| crystal | space group | theory | valence spin splitting coefficient α [eV Å] |
|---|---|---|---|
| monoclinic Po₃S₂Se₅Sr₁₀ | No. 5 | ML-r2SCAN + SOC | 0.0940 |
| trigonal Cl₃CsRb₂ | No. 164 | ML-r2SCAN + SOC | 0.0000 |
| monoclinic Cd₃Cl₈Cs₂ | No. 12 | ML-r2SCAN + SOC | 0.0000 |
| monoclinic CuMo₂NiO₈ | No. 15 | ML-r2SCAN + SOC | 0.0000 |
| orthorhombic BrCa₂H₂O₂P | No. 31 | ML-r2SCAN + SOC | 0.0850 |
| monoclinic N₃₀Na₈Re₈Th₇ | No. 11 | ML-r2SCAN + SOC | 0.0000 |
| cubic Ca₃Cl₃Sb | No. 221 | ML-r2SCAN + SOC | 0.0000 |
| trigonal Cr₂K₃O₈Tl | No. 164 | ML-r2SCAN + SOC | 0.0000 |
| trigonal BiK₂Na₂PSr | No. 164 | ML-r2SCAN + SOC | 0.0000 |
| trigonal Cr₂FrO₈Sc | No. 164 | ML-r2SCAN + SOC | 0.0000 |
| orthorhombic As₇Be₆Cd₅P₃ | No. 36 | ML-r2SCAN + SOC | 0.1150 |
| monoclinic HgKLiSe₂ | No. 12 | ML-r2SCAN + SOC | 0.0000 |
| K4Li2Tl2Br9Cl3 | R3m | ML-r2SCAN + SOC | 0.0863 |
| tetragonal ErO₄Pa | No. 123 | ML-r2SCAN + SOC | 0.0000 |
| tetragonal Mg₂O₁₃Pr₂Ti₄ | No. 81 | ML-r2SCAN + SOC | 0.0486 |
| orthorhombic BaKMn₃S₇SnZr | No. 63 | ML-r2SCAN + SOC | 0.0000 |